Machine-learning estimates, not calculations

ML-r2SCAN+rVV10 run on C49-structured TiSi2 (111) covered by Rh (111) (remark: this method has passed no lab check, and failed one on pairs that react) finished: W_sep = 4.7 J m⁻²
ML-r2SCAN+rVV10 run on B13C2 (01-15) deposited on NaBr (100) (remark: this method failed a lab check: work of separation) finished: W_sep = 0.39 J m⁻²
ML-r2SCAN+rVV10 run on FeAl3Si2 (100) deposited on Al (100) finished: W_sep = 2.06 J m⁻²
ML-r2SCAN+rVV10 run on NbAu2 (10-10) deposited on ZrRu (100) finished: W_sep = 4.87 J m⁻²
ML-r2SCAN+rVV10 run on cubic C (111) deposited on CaMg2As2 (0001) finished: W_sep = 1.64 J m⁻²
ML-r2SCAN+rVV10 run on PrHg (100) deposited on ZrRu (100) finished: W_sep = 3.74 J m⁻²
ML-r2SCAN+rVV10 run on RuAl (110) deposited on Zr5Al3C (10-11) finished: W_sep = 3.76 J m⁻²
ML-r2SCAN+rVV10 run on In (110) deposited on Ti2Se (010) finished: W_sep = 2.1 J m⁻²